PbSn6GeS8 (space group R3)
functional: ML-r²SCAN
static εr: 32.5

MgZrO3 (space group R3c)
functional: ML-PBE0
static εr: 17.5

ZnBe4(HfN2)5 (space group C2)
functional: ML-r2SCANh
static εr: 26.1

Na2MgGeS4 (space group P2/m)
functional: ML-r2SCAN+rVV10
static εr: 14.9

Cs2BaTiS5 (space group P21)
functional: ML-r²SCAN
static εr: 10.0

TeMoW4S12 (space group Pc)
functional: ML-r2SCAN and r2SCAN+rVV10
static εr: 10.9

Ra2CuTi2O7 (space group P-421m)
functional: ML-r2SCAN and HSE06
static εr: 14.4

C11H11FO2 (space group P21)
functional: ML-r2SCAN and r2SCAN+rVV10
static εr: 3.63